## tungsten(110) bonded to rutile-type tin dioxide (100)
ML-r2SCAN+rVV10 with HSE06 band edges results
Schottky barrier height for electrons: -0.5 eV

## Ru(0001) on GaN(11−20) (wurtzite structure)
ML-r2SCAN+rVV10 with HSE06 band edges results
Schottky barrier height for electrons: 1.3 eV

## thallium(0001) bonded to rutile-type tin dioxide (100)
ML-r2SCAN+rVV10 with HSE06 band edges results
Schottky barrier height for electrons: -0.7 eV

## CuPd(110) bonded to carbon(111) (diamond type)
ML-r2SCAN+rVV10 with HSE06 band edges results
Schottky barrier height for electrons: 3.9 eV

## rhodium(111) bonded to rhombohedral perovskite-type lanthanum aluminate (11−20)
ML-r2SCAN+rVV10 with HSE06 band edges results
Schottky barrier height for electrons: 2.0 eV

## rhodium(111) bonded to orthorhombic perovskite-type calcium stannate (001)
ML-r2SCAN+rVV10 with HSE06 band edges results
Schottky barrier height for electrons: 1.1 eV

## cobalt aluminide (110) bonded to indium oxide (110) (bixbyite type)
ML-r2SCAN+rVV10 with HSE06 band edges results
Schottky barrier height for electrons: -0.4 eV

## tin(100) bonded to zirconia(001) (baddeleyite type)
ML-r2SCAN+rVV10 with HSE06 band edges results
Schottky barrier height for electrons: 1.2 eV

## Al3Sc(111) on BaSO4(001) (baryte structure)
ML-r2SCAN+rVV10 with HSE06 band edges results
Schottky barrier height for electrons: 3.3 eV

## iridium(001) bonded to zircon-type yttrium orthovanadate (110)
ML-r2SCAN+rVV10 with HSE06 band edges results
Schottky barrier height for electrons: 0.7 eV

## rhenium(0001) bonded to rhombohedral perovskite-type lanthanum aluminate (10−10)
ML-r2SCAN+rVV10 with HSE06 band edges results
Schottky barrier height for electrons: 1.9 eV

## cobalt(0001) bonded to pseudobrookite-type tantalum(V) nitride (110)
ML-r2SCAN+rVV10 with HSE06 band edges results
Schottky barrier height for electrons: 0.4 eV

## CuZn(110) bonded to rhombohedral trifluoride-type aluminum fluoride (10−10)
ML-r2SCAN+rVV10 with HSE06 band edges results
Schottky barrier height for electrons: 2.4 eV

## iron(110) bonded to carbon(111) (diamond type)
ML-r2SCAN+rVV10 with HSE06 band edges results
Schottky barrier height for electrons: 3.9 eV

## Pt(001) on B2O3(01−11) (trigonal boria structure)
ML-r2SCAN+rVV10 with HSE06 band edges results
Schottky barrier height for electrons: 4.1 eV

## barium(110) bonded to scheelite-type YLF(112)
ML-r2SCAN+rVV10 with HSE06 band edges results
Schottky barrier height for electrons: 2.0 eV

## aluminum(001) bonded to zircon-type zirconium silicate (101)
ML-r2SCAN+rVV10 with HSE06 band edges results
Schottky barrier height for electrons: 2.0 eV

## palladium(001) bonded to rutile-type magnesium fluoride (110)
ML-r2SCAN+rVV10 with HSE06 band edges results
Schottky barrier height for electrons: 3.4 eV

## W(110) on BiOCl(001) (matlockite structure)
ML-r2SCAN+rVV10 with HSE06 band edges results
Schottky barrier height for electrons: -0.1 eV

## lanthanum(111) bonded to K2NiF4-type strontium orthotitanate (001)
ML-r2SCAN+rVV10 with HSE06 band edges results
Schottky barrier height for electrons: -0.2 eV

## V(110) on SnO2(110) (rutile structure)
ML-r2SCAN+rVV10 with HSE06 band edges results
Schottky barrier height for electrons: -0.5 eV

## Pt<sub>3</sub>Sn(111) bonded to scheelite-type strontium molybdate (001)
ML-r2SCAN+rVV10 with HSE06 band edges results
Schottky barrier height for electrons: 1.3 eV

## iridium(001) bonded to antifluorite-type lithium oxide (110)
ML-r2SCAN+rVV10 with HSE06 band edges results
Schottky barrier height for electrons: 3.8 eV

## zinc(0001) bonded to hafnium oxide (111) (baddeleyite type)
ML-r2SCAN+rVV10 with HSE06 band edges results
Schottky barrier height for electrons: 1.5 eV